Machine-learning estimates, not calculations

ML-estimated r2SCAN+rVV10 predicts that hexagonal NaO (10-10) covered by CrB-type TaB (111) (remark: this method failed a lab check: work of separation) has a separation work of 2.93 J m-2.